Approximate values from a learned model for possibly hypothetical materials

Zr₇Co₃ in P6₃mc, V(Zr)⁰ defect, at the Zr-rich extreme by ML-DFT (r2SCAN) -> formation energy before geometry optimization 3.14 eV